| Formula | Functional | Remark | Result |
|---|---|---|---|
| Ga0.3As0.1Se0.6 glass | ML-r2SCAN+rVV10 | a learned potential made the glass | Young's modulus 28.9 GPa |
| amorphous Ge29Sn13Te31S27 | ML-r2SCAN | a learned potential made the glass | static dielectric constant 26.5 |